Calculated results with some random noise added

{"formula": "monoclinic hafnia", "sg": "P21/c", "case": "defect pair of F in an interstitial position and C replacing O", "xc": "approximate HSE", "remark": "C_O–F_i can rearrange into a lower defect; F_i can rearrange into a lower defect", "complex binding energy (isolated defects minus complex) for (C_O–F_i)^0 from C_O^+1 + F_i^-1 [eV]": 1.48}